Output of a DFT surrogate for known or invented materials (not simulated directly):

Task: estimate the ML-r²SCAN result for LaMgAuNi intermetallic [F-43m, no. 216].
Answer: bulk modulus 76 GPa

Q: What does ML-r²SCAN+rVV10 give for C<sub>6</sub>H<sub>24</sub>Br<sub>2</sub>N<sub>4</sub>O<sub>2</sub> [P2<sub>1</sub>/c, no. 14]?
A: The hole mass is 8 m_e.

Task: estimate the ML-r²SCAN with HSE06 band edges result for the HfPt<sub>3</sub>–AlGaAs<sub>2</sub>(001) interface (remark: this method failed a lab check).
Answer: electron barrier 0.9 eV

Q: What does ML-r²SCANh give for ordered Ba<sub>0.5</sub>Sr<sub>0.5</sub>TiO<sub>3</sub> [P4/mmm, no. 123] (remark: without LO-TO splitting)?
A: The highest zone-center phonon frequency is 721 cm⁻¹.

Q: What does ML-HSE06 give for C<sub>2</sub>Cl<sub>6</sub> [Pnma, no. 62]?
A: The estimated band gap is 6.1 eV.

Task: estimate the ML model of a dielectric-dependent hybrid with spin–orbit coupling result for β-In0.5Ga1.5O3/β-Al0.5In0.25Ga1.25O3 on β-Al1.5Ga0.5O3(010) (remark: this method failed a lab check).
Answer: electron barrier from the first layer into the second 0.8 eV

Q: What does ML-HSE06 give for the (010) face of orthorhombic NaZnSiO4H [P212121] (from the bulk band edges)?
A: The ionization potential is 7.4 eV.

Task: estimate the ML-r²SCAN+rVV10 result for the (001) surface of C22H12N6NiS4 [P-1].
Answer: ionization potential 4.8 eV

Task: estimate the ML-r²SCAN result for the VAu<sub>2</sub>–diamond(110) interface.
Answer: interface energy 3.9 J/m²

Q: What does ML-r²SCAN+rVV10 with HSE06 band edges give for the BaAgP(10-10) (P6<sub>3</sub>/mmc)/Cu<sub>2</sub>ZnSnS<sub>4</sub>(001) (I-4) heterojunction, coincidence cell 2?
A: The valence offset (film less substrate) is 0.8 eV.

Q: What does ML-r²SCAN give for the (100) face of sodium yttrium palladium fluoride (NaY<sub>2</sub>Pd<sub>3</sub>F<sub>17</sub>) [P2<sub>1</sub>/c, no. 14] (from the bulk band edges)?
A: The ionization potential is 8.4 eV.

Q: What does ML-r²SCAN give for barium silver tantalum sulfide (Ba<sub>3</sub>AgTaS<sub>6</sub>) [R3, no. 146]?
A: The static dielectric constant is 23.

Q: What does ML-r²SCAN give for a neutral oxygen vacancy defect in ordered Ba<sub>1.5</sub>Sr<sub>1.5</sub>GeO<sub>3</sub> [Cc, no. 9] (O-rich growth conditions)?
A: The formation energy is 5.7 eV.

Task: estimate the ML-r²SCAN+rVV10 result for Rb<sub>7</sub>CuSi<sub>8</sub>Te<sub>16</sub> [Pbca, no. 61].
Answer: mean electron effective mass 1.4 electron masses

Q: What does ML-r²SCAN+U+rVV10 give for Dy4Al4S3O9 [P21/c]?
A: The mean hole mass is 1.7 mₑ.

Task: estimate the ML-r²SCAN result for Al<sub>2</sub>SiTe [I-42d, no. 122] (temperature: 300).
Answer: mean lattice thermal conductivity with one isotope of each element at 300 K by the Boltzmann equation in r2SCAN 18 W/(m K)

Task: estimate the ML-r²SCAN+rVV10 result for the Pb(111)/PbI<sub>2</sub> monolayer junction.
Answer: unrelaxed work of separation 0.3 J/m²

Task: estimate the ML-r²SCAN result for melt-quenched amorphous Co<sub>0.52</sub>Ga<sub>0.2</sub>B<sub>0.07</sub>P<sub>0.21</sub> (remark: a learned potential made the glass).
Answer: density 7.4 g/cm³

Q: What does ML-r²SCAN with HSE06 band edges give for the TiP–β-Ga<sub>2</sub>O<sub>3</sub>(001) interface (remark: this method failed a lab check)?
A: The electron barrier is 0.0 eV.

Q: What does ML-r²SCAN give for CsBO<sub>2</sub> [R-3c, no. 167]?
A: The shear modulus is 8 GPa.

Task: estimate the ML-RPBE result for the (130) face of beryllium hafnium oxide (BeHf<sub>6</sub>O<sub>4</sub>) [Cmcm, no. 63].
Answer: adsorption energy of O by RPBE -2.9 eV

Task: estimate the ML-r²SCAN result for ordered Hf<sub>0.5</sub>Zr<sub>0.5</sub>NI [Pmm2, no. 25].
Answer: bulk modulus 31 GPa

Task: estimate the ML-r²SCAN+rVV10 result for TiAl(101) on top of CoO-ended PtCoO<sub>2</sub>(01−11) (remark: this method failed a lab check).
Answer: work of separation 4.2 J/m²

Task: estimate the ML-r²SCAN+rVV10 result for La(111) on top of KMgF<sub>3</sub>(110) (remark: this method failed a lab check).
Answer: work of separation 0.8 J/m²

Task: estimate the ML-r²SCAN result for the Nb<sub>2</sub>AlC–α-Ga<sub>2</sub>O<sub>3</sub>(0001) interface.
Answer: interface energy -2.2 J/m²

Q: What does an ML model of a learned potential give for glassy Ge<sub>0.24</sub>As<sub>0.11</sub>Te<sub>0.65</sub>?
A: The density is 5.3 g/cm³.

Task: estimate the ML-r²SCAN result for the interface between crystalline Ga<sub>3</sub>Mo and a-HfSiO<sub>4</sub> (remark: a learned potential made the glass).
Answer: unrelaxed work of separation 0.5 J/m²

Task: estimate the ML-r²SCAN+rVV10 result for the Al(100)/GaS monolayer junction.
Answer: unrelaxed work of separation 0.3 J/m²

Q: What does ML-r²SCAN+rVV10 give for Sn(100) on top of MgAl<sub>2</sub>O<sub>4</sub>(001) (remark: this method failed a lab check)?
A: The work of separation is 0.4 J/m².

Task: estimate the ML-HSE06 result for strontium cobalt manganese oxide (Sr<sub>9</sub>Co<sub>2</sub>Mn<sub>5</sub>O<sub>21</sub>) [C2/c, no. 15].
Answer: estimated band gap 3.4 eV

Task: estimate the ML-r²SCAN result for a neutral dysprosium vacancy defect in DyRhZn<sub>2</sub> intermetallic [Pbcm, no. 57] (Dy-rich growth conditions).
Answer: formation energy 3.3 eV

Q: What does ML-r²SCAN give for NiPd3Se [P21]?
A: The bulk modulus is 135 GPa.